Estimates for ideal, clean interfaces

NbSe2(0001) grown on Pb3O4(110) by ML-r²SCAN+rVV10 (remark: this method failed a lab check: work of separation) -> work of separation W_sep 0.36 J m⁻²
Ag(111) grown on ScRh3(111) by ML-r²SCAN+rVV10 -> work of separation W_sep 3.04 J m⁻²